1. BiScTe3 (space group R3m), V on Sc's site: ML-r2SCAN+rVV10 with HSE06 band edges (remark: further charges may be stable) (−/0) defect level above the top of the valence band 0.3 eV
2. Ba2Ca4Nb3Ga3N12 (space group C2/m), Li_{Ca}: ML-DD-RSH-CAM (remark: further charges may be stable) (−/0) defect level above the top of the valence band 0.7 eV
3. InNbO4 (indium niobate) (space group P2/c), Zn_{In}: ML-DD-RSH-CAM (remark: further charges may be stable) (−/0) defect level above the top of the valence band 1.8 eV
4. BaGa2O4 (barium gallate) (space group Cmc21), H_{i}: ML-r2SCAN with HSE06 band edges (remark: further charges may be stable) (−/0) defect level above the top of the valence band 4.1 eV
5. NiCo3O8 (space group R-3m), N on O's site: ML-DFT-HSE06 (remark: further charges may be stable) (−/0) defect level above the top of the valence band 1.5 eV
6. Mg3(BO3)2 (space group Pnnm), C on O's site: ML-r2SCAN with HSE06 band edges (remark: further charges may be stable) (−/0) defect level above the top of the valence band 3.2 eV
7. CsAsSe3 (space group P21), I_{Se}: ML-DFT-HSE06 (remark: further charges may be stable) (−/0) defect level above the top of the valence band 1.3 eV
8. HfO2 (hafnium dioxide) (space group P21/c), Al_{Hf}: ML-r2SCAN with HSE06 band edges (remark: further charges may be stable) (−/0) defect level above the top of the valence band 1.0 eV
9. orthorhombic barium digermanide, Al_{Ge}: ML-r2SCAN with HSE06 band edges (remark: further charges may be stable) (−/0) defect level above the top of the valence band 0.3 eV
10. RbYS2 (space group R-3m), Pt on S's site: ML-DFT-HSE06 (remark: further charges may be stable) (−/0) defect level above the top of the valence band 2.1 eV
11. Si31Sn8 (space group Pbam), V_{Sn}: ML-r2SCAN with HSE06 band edges (remark: further charges may be stable) (−/0) defect level above the top of the valence band 0.3 eV
12. GaN (space group P63mc), B on N's site: ML-DFT-r2SCAN (remark: further charges may be stable) (−/0) defect level above the top of the valence band 1.6 eV
13. Al2SiO5 (space group P-1), Al_{Si}: ML-r2SCAN with HSE06 band edges (remark: further charges may be stable) (−/0) defect level above the top of the valence band 1.9 eV
14. Ba8Sr4Se9S3 (space group Cm), N_{Se}: ML-r2SCAN with HSE06 band edges (remark: further charges may be stable) (−/0) defect level above the top of the valence band 1.8 eV
15. Li3PO4 (trilithium phosphate) (space group Pmn21), Cr_{Li}: ML-r2SCAN with HSE06 band edges (remark: further charges may be stable) (−/0) defect level above the top of the valence band 7.0 eV
16. Sr2CaGe2Te7 (space group P-421m), Sb_{Ge}: ML-r2SCAN with HSE06 band edges (remark: further charges may be stable) (−/0) defect level above the top of the valence band 0.9 eV
17. ordered CdTe0.75Se0.25 (space group R3m), N_{Se}: ML-r2SCAN+rVV10 with HSE06 band edges (remark: further charges may be stable) (−/0) defect level above the top of the valence band 0.1 eV
18. HfSiO4 (hafnium orthosilicate) (space group I41/amd), Nb_{Hf}: ML-DFT-r2SCAN (remark: further charges may be stable) (−/0) defect level above the top of the valence band 5.5 eV
19. Na2Dy2Mo3O13 (space group P21/c), V_{Mo}: ML-DFT-HSE06 (remark: further charges may be stable; 4f levels left out) (−/0) defect level above the top of the valence band 3.0 eV
20. MgCdO2 (space group Cm), N on O's site: ML-DFT-HSE06 (remark: further charges may be stable) (−/0) defect level above the top of the valence band 2.1 eV
21. MgAl2SiN4 (space group I-42m), Fe on Mg's site: ML-DFT-HSE06 (remark: further charges may be stable) (−/0) defect level above the top of the valence band 4.4 eV
22. LuScO3 (lutetium scandate) (space group Pnma), Zr_{Lu}: ML-DFT-HSE06 (remark: further charges may be stable) (−/0) defect level above the top of the valence band 5.6 eV
23. TiSn2O4 (space group P42/mbc), Cr_{Ti}: ML-DFT-HSE06 (remark: further charges may be stable) (−/0) defect level above the top of the valence band 0.4 eV
24. Cu2InGaS4 (space group I-42m), Zn_{In}: ML-r2SCAN with HSE06 band edges (remark: further charges may be stable) (−/0) defect level above the top of the valence band 0.1 eV
25. MgP2 (space group P43212), S on P's site: ML-r2SCAN with HSE06 band edges (remark: further charges may be stable) (−/0) defect level above the top of the valence band 1.6 eV
26. InGaN2 (space group Pmc21), O on N's site: ML-DFT-HSE06 (remark: further charges may be stable) (−/0) defect level above the top of the valence band 2.1 eV
27. Al7N8Y (space group Cm), Y-site Mn: ML-DFT-HSE06 (remark: further charges may be stable) (−/0) defect level above the top of the valence band 2.2 eV
28. SrZr(PO4)2 (space group P-1), Li_{Sr}: ML-r2SCAN with HSE06 band edges (remark: further charges may be stable) (−/0) defect level above the top of the valence band 1.6 eV
29. Cs4Er3ScSi4S16 (space group P212121), Er_{S}: ML-DD-RSH-CAM (remark: further charges may be stable; 4f levels left out) (−/0) defect level above the top of the valence band 3.7 eV
30. C12H10MgO5S (space group C2/c), N_{O}: ML-DFT-HSE06 (remark: further charges may be stable) (−/0) defect level above the top of the valence band 1.8 eV
31. Mg2SnGeP4 (space group I-4), Al_{Sn}: ML-DD-RSH-CAM (remark: further charges may be stable) (−/0) defect level above the top of the valence band 0.2 eV
32. CsAcHgSe3 (space group Cmcm), La_{Ac}: ML-DFT-HSE06 (remark: further charges may be stable) (−/0) defect level above the top of the valence band 2.4 eV